## Nb3NiSi2 in P42/mmc, No. 131
ML-r²SCAN results
spin polarisation of current: 6 %

## Sr4Mg2Zn3Se6S3 in Cmc21
ML-r2SCAN+rVV10 and r2SCAN results
largest longitudinal g: 50 mV m/N